Machine-learning estimates, not calculations

With ML-estimated r2SCAN meta-GGA, we obtain for migration of the Cr interstitial in 3C-SiC in F-43m (q=0) a migration barrier of 3.28 eV.
With surrogate HSE06 hybrid DFT, we obtain for Be migration by the vacancy mechanism in BAs in F-43m (zinc-blende, on B's site, paired with a vacancy of B, charge +2) a migration barrier of 3.17 eV.
With estimated r2SCAN meta-GGA, we obtain for migration of the Si interstitial in bixbyite Y2O3 in Ia-3 (q=+2) a migration barrier of 1.76 eV.
Calculations on migration of the P interstitial in AlN (q=+1) with ML-estimated r2SCAN meta-GGA yield a migration barrier of 1.25 eV.
With ML-estimated HSE06 hybrid DFT, we obtain for migration of the W interstitial in tetragonal ZrO2 in P42/nmc (q=+1) a migration barrier of 1.9 eV.
Calculations on migration of the W interstitial in GaAs (q=+4) with ML-HSE06 hybrid DFT yield a migration barrier of 1.79 eV.
Calculations on migration of the Be_B–Va_B pair in zinc blende BN in F-43m (q=-4) with estimated r2SCAN meta-GGA yield a migration barrier of 2.92 eV.
With surrogate r2SCAN meta-GGA, we obtain for I migration by the vacancy mechanism in TiSi2 in Fddd (C54, on Ti's site, paired with a vacancy of Ti) a migration barrier of 4.15 eV.
Calculations on migration of the W interstitial in orthorhombic YF3 in Pnma (q=+6) with ML-HSE06 hybrid DFT yield a migration barrier of 2.64 eV.
Calculations on migration of the Mn interstitial in rhombohedral LiTaO3 in R3c (q=+3) with estimated r2SCAN meta-GGA yield a migration barrier of 1.56 eV.
With ML-HSE06 hybrid DFT, we obtain for migration of the Cl_As–Va_As pair in AlAs (q=+3) a migration barrier of 2.4 eV.
Calculations on migration of the Si interstitial in rhombohedral LaAlO3 in R-3c (q=+4) with ML-r2SCAN meta-GGA yield a migration barrier of 2.09 eV.
With estimated HSE06 hybrid DFT, we obtain for migration of the Na_Ga–Va_Ga pair in GaSb (q=+1) a migration barrier of 1.69 eV.
With ML-HSE06 hybrid DFT, we obtain for migration of the N interstitial in ZnTe (q=-2) a migration barrier of 1.06 eV.
With surrogate HSE06 hybrid DFT, we obtain for migration of the Pd interstitial in ZnSe (q=+2) a migration barrier of 0.69 eV.
With ML-estimated r2SCAN meta-GGA, we obtain for Si migration by the vacancy mechanism in SnO2 in P42/mnm (rutile, on O's site, paired with a vacancy of O, charge 0) a migration barrier of 2.66 eV.
With ML-estimated r2SCAN meta-GGA, we obtain for As migration by the vacancy mechanism in ZrSiO4 in I41/amd (zircon-type, on O's site, paired with a vacancy of O, charge +3) a migration barrier of 2.6 eV.
With ML-HSE06 hybrid DFT, we obtain for migration of the P interstitial in CdTe (q=+3) a migration barrier of 1.03 eV.
Calculations on migration of the N interstitial in rutile GeO2 in P42/mnm (q=+2) with ML-estimated r2SCAN meta-GGA yield a migration barrier of 1.24 eV.
Calculations on As migration by the vacancy mechanism in Al2O3 in C2/m (θ-phase, on O's site, paired with a vacancy of O, charge -1) with ML-predicted r2SCAN meta-GGA yield a migration barrier of 4.2 eV.
With ML-predicted HSE06 hybrid DFT, we obtain for migration of the Hf interstitial in bixbyite Sc2O3 in Ia-3 (q=0) a migration barrier of 1.94 eV.
Calculations on migration of the Ta_Si–Va_Si pair in Si (q=-2) with surrogate r2SCAN meta-GGA yield a migration barrier of 1.93 eV.
Calculations on migration of the Mo interstitial in garnet Y3Al5O12 in Ia-3d (q=+3) with ML-predicted HSE06 hybrid DFT yield a migration barrier of 1.39 eV.
With ML-predicted HSE06 hybrid DFT, we obtain for Ti migration by the vacancy mechanism in ZnO in P63mc (wurtzite, on Zn's site, paired with a vacancy of Zn, charge 0) a migration barrier of 1.53 eV.
With surrogate r2SCAN meta-GGA, we obtain for migration of the N interstitial in polar orthorhombic HfO2 in Pca21 (q=-3) a migration barrier of 1.33 eV.
Calculations on migration of the S_Ag–Va_Ag pair in Ag with surrogate r2SCAN meta-GGA yield a migration barrier of 0.47 eV.
With estimated r2SCAN meta-GGA, we obtain for migration of the S_N–Va_N pair in orthorhombic Si2N2O in Cmc21 (q=+4) a migration barrier of 3.43 eV.
With ML-predicted r2SCAN meta-GGA, we obtain for migration of the Pd interstitial in β-Si3N4 in P63/m (q=+1) a migration barrier of 0.22 eV.
Calculations on migration of the Sc interstitial in bulk 2H-MoS2 in P63/mmc (q=+1) with ML-HSE06 hybrid DFT yield a migration barrier of 1.44 eV.
Calculations on Cu migration by the interstitial mechanism in HfZrO4 in Pc (ordered ferroelectric, charge +2) with ML-predicted HSE06 hybrid DFT yield a migration barrier of 1.82 eV.
With ML-r2SCAN meta-GGA, we obtain for Pt migration by the interstitial mechanism in YOF in R-3m (rhombohedral, charge +2) a migration barrier of 2.04 eV.
Calculations on migration of the Ta_Ti–Va_Ti pair in rutile TiO2 in P42/mnm (q=-3) with surrogate HSE06 hybrid DFT yield a migration barrier of 2.46 eV.